Values estimated by a neural network for possibly hypothetical materials:

ML-DFT-r2SCAN gives LiY(CN2)2 [P21/m] (remark: without LO-TO splitting) a highest-frequency Γ mode without LO–TO splitting of 2198 cm-1.
ML-DFT-HSE06 predicts that a (100) slab of Ga₁₄O₂₀S [#2] (from the bulk band edges) has a VBM depth below vacuum of 7.89 eV.
ML-r2SCAN with HSE06 band edges gives a Zr₃Ga₂ contact to Si (110) (remark: this method failed a lab check) an n-type Schottky barrier height of 0.31 eV.
ML-DFT-r2SCAN predicts that Sr₂PdO₈H₈ [#14] has a bulk elastic modulus of 57 GPa.
ML-r2SCAN+rVV10 with HSE06 band edges gives monolayer phosphorene on TaSe2 (remark: this method failed a lab check) an n-type Schottky barrier height of 1.33 eV.
ML-DFT-r2SCAN predicts that a (110) slab of PdSr₂₆S₂₇ [#216] has a VBM depth below vacuum of 4.07 eV.
ML-r2SCAN+U gives Pb₂Mo₂VTa₃O₁₆ [#14] an effective hole mass of 7.3 m₀.
ML-r2SCAN+rVV10 predicts that Ta-terminated CuAl2-type Ta₂B (001) with a Zn (0001) overlayer (remark: this method failed a lab check) has a work of interfacial separation per unit area of 3.36 J/m^2.
ML-r2SCAN+rVV10 with HSE06 band edges gives scheelite-type CaWO₄ (001) with a Pb (001) overlayer an n-type Schottky barrier height of 1.00 eV.
ML-r2SCAN+rVV10 with HSE06 band edges gives a LiF (100) (Fm-3m)/Sr₃V₂O₈ (0001) (R-3m) heterostructure a ΔEv (film relative to the substrate) of -2.96 eV.
ML-HSE06 + SOC predicts that the GaSb₀.₄₃₇₅As₀.₅₆₂₅–Ga₀.₃₁₂₅In₀.₆₈₇₅As heterointerface, strained to InP (001) (remark: this method failed a lab check) has a ΔEc (second layer relative to the first layer) of -0.52 eV.
ML-DFT-r2SCAN gives Zn₂EuLiAs₂ [#164] an estimated band-gap energy of 0.00 eV.
ML-DFT-r2SCAN predicts that Bi in Ag at 700 K has a segregation free energy at grain boundaries (ΔF_seg) of -0.32 eV.
ML-DFT-r2SCAN gives CrMn₇Sc₂₄O₃₂ [#8] a bulk elastic modulus of 159 GPa.
ML-DFT-r2SCAN gives In₄HgSb₄Te [#160] a bulk elastic modulus of 42.4 GPa.
ML-TASK gives LaPd2S4 [P21/m] an estimated band-gap energy of 0.63 eV.